Predictions of a model fitted to DFT for real and hypothetical materials

Task: estimate the ML model of a dielectric-dependent hybrid + spin-orbit coupling result for K0.5Na0.5NbO3/AgSbO3 on LaAlO3(001) (remark: this method failed a lab check).
Answer: conduction band offset E$_c$(AgSbO$_3$) − E$_c$(K$_{0.5}$Na$_{0.5}$NbO$_3$) -1.35 eV

Task: estimate the ML model of a dielectric-dependent hybrid + spin-orbit coupling result for a PbTi$_{0.25}$Hf$_{0.75}$O$_3$/Y$_{0.5}$Bi$_{0.5}$Sc$_{0.25}$In$_{0.75}$O$_3$ heterostructure (substrate: SrZrO$_3$(001)) (remark: this method failed a lab check).
Answer: conduction band offset E$_c$(Y$_{0.5}$Bi$_{0.5}$Sc$_{0.25}$In$_{0.75}$O$_3$) − E$_c$(PbHf$_{0.75}$Ti$_{0.25}$O$_3$) 0.87 eV